# Machine-learning estimates

ML-r2SCAN+rVV10 with HSE06 band edges predicts that Ru_{In} in cubic InP in F-43m (growth conditions giving the lowest defect formation energy) (remark: further charges may be stable) has a formation energy in the -1 charge state with the Fermi level at the valence band maximum of 3.85 eV.

ML-r2SCAN+rVV10 gives Ag(001) on ZrSi(210) (FeB structure) an interfacial distance of 1.93 angstrom.

ML-HSE06 hybrid DFT predicts that the (001) surface of La4O4C3 in Amm2 (from the bulk band edges) has an EA of 1.54 eV.

ML-r2SCAN meta-GGA predicts that orthorhombic Co4LaCa2Ge4 in Immm has an elastic constant C13 of 50 GPa.

ML-r2SCAN meta-GGA predicts that tetragonal Ga4AuPt3La2 in P-4m2 has a Young's modulus of 58 GPa.

ML-r2SCAN+U predicts that TiMn3ZnCr2O10 in R-3 (at 300 K) has a lattice thermal conductivity κ_l in the c direction of 7.6 W/mK.

ML-r2SCAN + SOC predicts that NaScAlHgF9 in Pm has a coefficient α of the linear-in-k spin splitting in the conduction band of 0.0610 eV Å.

ML-r2SCAN meta-GGA gives orthorhombic AgYbO3 in Pnma a largest gap in the phonon spectrum of 26 cm⁻¹.

ML-r2SCAN+rVV10 predicts that rhombohedral Zr4C2Se in R-3m has a real part of the dielectric function at 633 nm of 0.9.

ML-r2SCAN+rVV10 predicts that monoclinic RhLa4AsTe2 in P2/m has a product of resistivity and mean free path of 29.9 ×10⁻¹⁶ Ω m².

ML-r2SCAN meta-GGA predicts that rhombohedral Ni8CaSr3 in R3m has an elastic constant C33 of 133 GPa.

ML-r2SCAN+rVV10 gives tetragonal HgTl2SiS4 in I-42m a VB1–VB2 splitting of 0.600 eV.

ML-r2SCAN+rVV10 shifted to the HSE06 gap gives C6H4MoCl6O8Zn2 in I-42m an optical constant n at 589 nm of 1.79.

ML-r2SCAN meta-GGA gives hexagonal Al3PdTa2 in P63/mmc a bulk modulus (K) of 181 GPa.

ML-r2SCAN meta-GGA predicts that MgZr3O4F6 in Fm-3m has a VB1–VB2 splitting of 0.010 eV.

ML-r2SCAN meta-GGA gives tetragonal Al2ZnSiAs4 in I-42m a hydrostatic charge coefficient d_h (absolute value) of 0.00 pC/N.